crystal, symmetry, system, functional, remark, result
"non-crystalline aluminum-tellurium-selenium (9 at.% Al, 27 at.% Te and 64 at.% Se)", -, -, ML-r²SCAN+rVV10, a learned potential made the glass, formation energy -0.08 eV per atom
Y9MgZr3In9Sn2, "P-31m, No. 162", "Y_Sn + Sn_Y antisite pair, charge: 0", ML-r²SCAN, -, swap energy ΔE_swap for two nearby atoms 2.05 eV
LaNa3S3, "P-31m, No. 162", -, ML-r²SCAN, -, m_h* 2.23 m_0
"non-crystalline gallium-silicon-antimony-selenium (5 at.% Ga, 8 at.% Si, 17 at.% Sb and 70 at.% Se)", -, -, ML-r²SCAN+D3, a learned potential made the glass, formation energy -0.22 eV per atom